compound; space group; system; functional; remark; transition level ε(+/0) measured from the VBM [eV]
Ti16Sn3MoO40; P1, triclinic; point defect Ti_i; ML-DD-RSH-CAM; further charges may be stable; 2.79
ZnS; P3m1, trigonal; point defect P_S; ML-HSE06 hybrid DFT; further charges may be stable; 0.42
MgCuP; Pnma, orthorhombic; point defect H_i; ML-DD-RSH-CAM; further charges may be stable; 0.36
NaAgIn2S4; Imma; interstitial Ag; ML-HSE06 hybrid DFT; further charges may be stable; 1.23
BeMgSi2As4; I-4, tetragonal; point defect Si_Be; ML-HSE06 hybrid DFT; further charges may be stable; 1.40
Mg2GeS4; Fddd, orthorhombic; point defect Ti_S; ML-HSE06 hybrid DFT; further charges may be stable; 2.23
YCuTeS; P2_1/c, monoclinic; point defect Fe_Y; ML-DD-RSH-CAM; further charges may be stable; 0.01
ScTaO4; C2/c, monoclinic; point defect Co_Sc; ML-HSE06 hybrid DFT; further charges may be stable; 0.61